Estimated by a model fitted to DFT

P63/mmc Hf(10-11) on Immm Ti3B4(001)
functional: ML-estimated r2SCAN+rVV10
work of separation: 3.2 J/m^2

hexagonal ScAl3C3 (10-10) grown on cubic CdO (100)
functional: ML-estimated r2SCAN+rVV10
work of separation: 1.6 J/m^2